Surrogate-model predictions for known or invented materials (not calculations)

We ran ML-r²SCAN+rVV10 with HSE06 band edges on CuZn(110) on top of Ca-terminated CaSnO3(010) and found that its n-type Schottky barrier height is 0.76 eV. When the TaSe2/1L WSe2 contact is calculated with ML-r²SCAN+rVV10, the unrelaxed separation energy per unit area is 0.32 J/m². We ran ML-r²SCAN on AsNi23Ge8 [R3, no. 146] and found that its bulk modulus K is 203 GPa. We ran an ML model of the study of adsorption in HSE06 (starting from r²SCAN's structures) on a Hf6IrN4(0001) slab [P-3m1, no. 164] and found that its HSE06 adsorption energy of O is -2.98 eV. We ran ML-r²SCAN, quasi-harmonic to first order on V6Ga2C [I4/mmm] and found that its α_V/3 at 300 K (r2SCAN) is 7.3 10⁻⁶/K. We ran ML-HSE on Ba4LaYSc4P4 [Imma, no. 74] and found that its estimated bandgap energy is 0.00 eV. When P-3m1 HfS2(0001) on F-43m BeTe(100) is calculated with ML-r²SCAN+rVV10 with HSE06 band edges, the valence-band offset (HfS2 minus BeTe) is -1.56 eV. We ran ML-G0W0 with spin-orbit coupling on Na4CdP2 [Pmn2_1, no. 31] and found that its estimated bandgap energy is 1.32 eV. When Ba2PbSn4Ga3 [P-4m2] is calculated with ML-r²SCAN, the estimated bandgap energy is 0.00 eV. When Cu7Bi3PtAu6 [Fm-3m] is calculated with ML-r²SCAN, the Drude plasma frequency is 4.67 eV. We ran ML-r²SCAN+rVV10 with HSE06 band edges on the PdTe2/1L ZrNCl contact (remark: this method failed a lab check) and found that its n-type Schottky barrier height is 0.28 eV. When a Zr4AlC2(023) slab [Cmcm, no. 63] is calculated with ML-r²SCAN, the workfunction is 3.46 eV. We ran ML-r²SCAN on a Th2V12Sb7(10-10) slab [P-6, no. 174] and found that its γ_surf is 1.09 J/m². We ran ML-r²SCAN+rVV10 on C9H18N2O2 [P-421m] and found that its hole eff. mass is 10.9 m_0. We ran ML-r²SCAN+rVV10 with HSE06 band edges on the PbI2(0001)/YOF(01-12) heterojunction, lattice match 2 and found that its valence-band offset (PbI2 minus YOF) is 1.07 eV. When a terbium(III) bromide(011) slab [Cmcm, no. 63] (from the bulk band edges) is calculated with ML-HSE (remark: 4f levels left out), the VBM depth below vacuum is 7.69 eV.